Machine-learning estimates, not calculations

Formula	Functional	Remark	Work of separation [J/m²]
Ga<sub>2</sub>AsP(001) [zincblende (100)] deposited on Cu<sub>2</sub>ZnSnSe<sub>4</sub>(001)	estimated r2SCAN+rVV10	-	1.5
Hf(0001) deposited on Na(110)	estimated r2SCAN+rVV10	-	1.3
Ni<sub>3</sub>C(10-14) deposited on HoTl(110)	estimated r2SCAN+rVV10	-	3.5
TbTe(100) deposited on TiB(001)	estimated r2SCAN+rVV10	-	2
Fm-3m Co2MnSi(110) on P4/nmm SrHCl(001)	estimated r2SCAN+rVV10	this method failed a lab check: work of separation	0.4
CdSiAs<sub>2</sub>(110) deposited on CaMg<sub>2</sub>Sb<sub>2</sub>(0001)	estimated r2SCAN+rVV10	-	0.7
Fm-3m Ni(100) on P-6m2 WC(11-20)	estimated r2SCAN+rVV10	-	4.8
InBi(001) deposited on Cd(0001)	estimated r2SCAN+rVV10	-	0.5